Surrogate-model predictions

crystal	functional	separation work [J/m2]
MnIr(101)/Ni3N(0001)	estimated r²SCAN+rVV10	4.5
Rh(111)/MgAg(100)	estimated r²SCAN+rVV10	3.41